Estimates from a network trained on simulations for possibly hypothetical materials (not simulated directly).

When amorphous In68Sn27Ge5 oxide is calculated with ML-r²SCAN+rVV10 (remark: a learned potential made the glass), the density is 6.70 g/cm³. We ran ML-r²SCAN+rVV10 on amorphous Zr64Al29Ti7 oxide (remark: a learned potential made the glass) and found that its density is 4.86 g/cm³. When amorphous Ca58Al21Ti21 oxide is calculated with ML-r²SCAN+rVV10 (remark: a learned potential made the glass), the density is 3.15 g/cm³. When zinc tungsten germanium oxide glass (Zn0.74W0.15Ge0.11O1.41) is calculated with ML-r²SCAN+rVV10 (remark: a learned potential made the glass), the density is 5.81 g/cm³. We ran ML-r²SCAN+rVV10 on Al25.8Si9B8.2O33.1N23.9 glass (remark: a learned potential made the glass) and found that its density is 2.87 g/cm³. We ran ML-r²SCAN+rVV10 on Se-Ga-Ge glass (38 at.% Ga and 11 at.% Ge, balance Se) (remark: a learned potential made the glass) and found that its density is 4.88 g/cm³. We ran ML-r²SCAN+rVV10 on hafnium silicon aluminum oxide glass (Hf0.51Si0.34Al0.15O1.925) (remark: a learned potential made the glass) and found that its density is 6.07 g/cm³. When zirconium yttrium oxide glass (Zr0.69Y0.31O1.845) is calculated with ML-r²SCAN+rVV10 (remark: a learned potential made the glass), the density is 5.42 g/cm³. We ran ML-r²SCAN+rVV10 on amorphous Ge43Te36Al21 oxide (remark: a learned potential made the glass) and found that its density is 4.45 g/cm³. We ran ML-r²SCAN+rVV10 on amorphous Zn44S32In24 oxide (remark: a learned potential made the glass) and found that its density is 4.82 g/cm³. We ran ML-DFT-r2SCAN on Zr-Co-B glass (41 at.% Co and 10 at.% B, balance Zr) (remark: a learned potential made the glass) and found that its density is 7.29 g/cm³. When Si27.4Mg14.8O34.1N23.7 glass is calculated with ML-r²SCAN+rVV10 (remark: a learned potential made the glass), the density is 2.84 g/cm³.